Surrogate-model predictions

crystal	space group	system	functional	remark	result
Nd2O2Te	I4/mmm	Ca on Nd's site	an ML model of the study of a defect (r2SCAN, against HSE06's band edges)	further charges may be stable	defect's formation energy in mid-gap, under the growth that favours it -0.38 eV
triclinic magnesium indium tin phosphide (MgIn3SnP5)	P1	Va_In, in the growth limit that most favours this defect	ML-r2SCAN with HSE06 band edges	further charges may be stable	formation energy with Fermi level in mid gap 2.44 eV
monoclinic tetraarsenic tetraselenide	P21/c	Li_i, in the growth limit that most favours this defect	ML-r2SCAN+rVV10 with HSE06 band edges	further charges may be stable	formation energy with Fermi level in mid gap 0.80 eV
rhombohedral arsenic trisulfide	R-3m	S_i, in the growth limit that most favours this defect	ML-r2SCAN+rVV10 with HSE06 band edges	further charges may be stable	formation energy with Fermi level in mid gap 1.03 eV
cubic ordered Ga0.25Al0.75N	P-43m	Si_Ga, in the growth limit that most favours this defect	ML-r2SCAN with HSE06 band edges	further charges may be stable	formation energy with Fermi level in mid gap -0.55 eV
trigonal AlSiP	P3m1	Ga_P, in the growth limit that most favours this defect	ML-r2SCAN with HSE06 band edges	further charges may be stable	formation energy with Fermi level in mid gap 1.87 eV
RbAsF6	R-3	interstitial As, in the growth that favours it most	ML-r2SCAN with HSE06 band edges	further charges may be stable	formation energy with Fermi level in mid gap 2.44 eV
AgHoSSe	Cc	Sr on Ag's site, in the growth that favours it most	ML-r2SCAN+rVV10 with HSE06 band edges	further charges may be stable	formation energy with Fermi level in mid gap 1.87 eV
rhombohedral ordered PtGe0.75Si0.25Te	R3	Pt_Ge, in the growth limit that most favours this defect	ML-r2SCAN+rVV10 with HSE06 band edges	further charges may be stable	formation energy with Fermi level in mid gap 1.81 eV
tetragonal mercury beryllium zinc sulfide (Hg2Be2ZnS5)	I-4m2	Va_S, in the growth limit that most favours this defect	ML-r2SCAN+rVV10 with HSE06 band edges	further charges may be stable	formation energy with Fermi level in mid gap 1.05 eV
rhombohedral strontium tin niobium oxide (Sr6SnNb4O18)	R-3m	Ag_Sn, in the growth limit that most favours this defect	ML-r2SCAN with HSE06 band edges	further charges may be stable	formation energy with Fermi level in mid gap 0.85 eV
cubic ordered Mg0.75Cd0.25Te	P-43m	Ir_Mg, in the growth limit that most favours this defect	ML-r2SCAN+rVV10 with HSE06 band edges	further charges may be stable	formation energy with Fermi level in mid gap 2.36 eV
monoclinic copper mercury fluoride (CuHgF7)	C2/c	Cu_i, in the growth limit that most favours this defect	ML-r2SCAN with HSE06 band edges	further charges may be stable	formation energy with Fermi level in mid gap 0.07 eV
tetragonal barium gallium tantalum oxide (Ba2GaTaO6)	I4/m	W_Ta, in the growth limit that most favours this defect	ML-r2SCAN with HSE06 band edges	further charges may be stable	formation energy with Fermi level in mid gap -0.25 eV
orthorhombic strontium neodymium niobium oxide (SrNd2Nb2O9)	Cmc21	Va_Sr, in the growth limit that most favours this defect	ML-r2SCAN with HSE06 band edges	further charges may be stable	formation energy with Fermi level in mid gap 1.65 eV
tetragonal Zr-Ni-Bi compound Zr3Ni4Bi4	I-42m	Ru_Ni, in the growth limit that most favours this defect	ML-r2SCAN+rVV10 with HSE06 band edges	further charges may be stable	formation energy with Fermi level in mid gap 0.87 eV